# A fitted model's guesses for real and hypothetical materials (not calculations)

[ML-r2SCAN] Ir2Sm5 [C2/c]: unscreened plasma frequency = 1.95 eV
[ML-r2SCAN+U+rVV10] Ag3Au3Cl16Cr2 [C222]: unscreened plasma frequency = 0.82 eV
[ML-r2SCAN] Al3Ca2GaRuY3 [Cm]: unscreened plasma frequency = 2.33 eV
[ML-r2SCAN] Ag3Zn13 [Amm2]: unscreened plasma frequency = 7.86 eV
[ML-r2SCAN] Mg4SnTaN6 [C2]: unscreened plasma frequency = 2.12 eV
[ML-r2SCAN] Nb2FeSi2 [C2/m]: unscreened plasma frequency = 1.75 eV
[ML-r2SCAN] Hf2TaO4H4 [P21/m]: unscreened plasma frequency = 2.10 eV
[ML-r2SCAN+rVV10] Au3As4 [Cmcm]: unscreened plasma frequency = 4.56 eV
[ML-r2SCAN] Ga3GeLa2Pt4 [P-4m2]: unscreened plasma frequency = 4.11 eV
[ML-r2SCAN] Bi2Au3As4Ge [P-4m2]: unscreened plasma frequency = 4.34 eV
[ML-r2SCAN] CaGaPt [Pnma]: unscreened plasma frequency = 4.36 eV
[ML-r2SCAN] Ag6Pd5Pt [Immm]: unscreened plasma frequency = 5.59 eV
[ML-r2SCAN+U] BiCuIrO5 [P-1]: unscreened plasma frequency = 1.50 eV
[ML-r2SCAN] Bi6C4ScTl2Zr7 [R3]: unscreened plasma frequency = 3.16 eV
[ML-r2SCAN+U+rVV10] Ag3BrH3 [P63/m]: unscreened plasma frequency = 3.01 eV
[ML-r2SCAN+rVV10] At2Zr2BiSb [P6]: unscreened plasma frequency = 1.59 eV
[ML-r2SCAN] Ba3Cu14In4Si7Sr9 [P63mc]: unscreened plasma frequency = 1.77 eV
[ML-r2SCAN] C16Hf12Mo9Sn8Ta3 [P-3m1]: unscreened plasma frequency = 3.17 eV
[ML-r2SCAN+rVV10] MgSb2Y [Cmme]: unscreened plasma frequency = 3.79 eV
[ML-r2SCAN, from the Fermi surface] Al3Mo8Ti3V4 [Cm]: mean free-carrier plasma frequency ωpl = 2.67 eV
[ML-r2SCAN] Ag12Ca4Ga3Sn3 [C2/c]: unscreened plasma frequency = 3.32 eV
[ML-r2SCAN] La2Ir3Ga9 [C2/c]: unscreened plasma frequency = 2.63 eV
[ML-r2SCAN] IrPdRhTa [Pmmm]: unscreened plasma frequency = 4.62 eV
[ML-r2SCAN] C2Cr8Mn8Th3Zr3 [I-43m]: unscreened plasma frequency = 1.18 eV
[ML-r2SCAN] Cu2RhZr4 [Cm]: unscreened plasma frequency = 2.44 eV
[ML-r2SCAN] FeHgPd3Sc4 [R-3m]: unscreened plasma frequency = 3.94 eV
[ML-r2SCAN] BaCr3Ti2 [P63/mmc]: unscreened plasma frequency = 2.16 eV
[ML-r2SCAN] B4NiW3 [Pmm2]: unscreened plasma frequency = 4.33 eV
[ML-r2SCAN] AlPt5Zn6 [Immm]: unscreened plasma frequency = 6.40 eV
[ML-r2SCAN+U] Ba5Mn2Nd2O19Rh3Zr [Im-3m]: unscreened plasma frequency = 1.54 eV
[ML-r2SCAN] Ba5Al5P [P-6m2]: unscreened plasma frequency = 1.30 eV
[ML-r2SCAN] Ge2In3RhY3 [P-62m]: unscreened plasma frequency = 2.77 eV